Q: What does ML-r²SCAN shifted to the HSE06 gap give for Ca2CrPaS6 (P21212)?
A: The predicted E_onset − Eg is 0.139 eV.